{"formula": "monoclinic Co4 Ga2 La3", "sg": "C2/m, no. 12", "xc": "ML-r²SCAN", "bulk modulus B [GPa]": 69}
{"formula": "VCu6Ge3Te9S", "sg": "Imm2", "xc": "ML-r²SCAN", "bulk modulus B [GPa]": 52}
{"formula": "monoclinic Cu1 Li1 P2 Ti4", "sg": "Pm, no. 6", "xc": "ML-r²SCAN", "bulk modulus B [GPa]": 130}
{"formula": "tetragonal Au1 Ga1 Sc2", "sg": "P4/mmm, no. 123", "xc": "ML-r²SCAN", "bulk modulus B [GPa]": 99}
{"formula": "Ba6Ni3Sn4Te7Se15", "sg": "C2/m", "xc": "ML-r2SCAN+rVV10", "bulk modulus B [GPa]": 34}
{"formula": "orthorhombic Al1 Cu2 La1 O7 Sr2", "sg": "Ima2, no. 46", "xc": "ML-r²SCAN", "bulk modulus B [GPa]": 121}
{"formula": "monoclinic Be3 F4 H2", "sg": "C2, no. 5", "xc": "ML-r2SCAN+rVV10", "bulk modulus B [GPa]": 21}
{"formula": "Ga(BrO3)3", "sg": "Cc", "xc": "ML-r²SCAN", "bulk modulus B [GPa]": 29}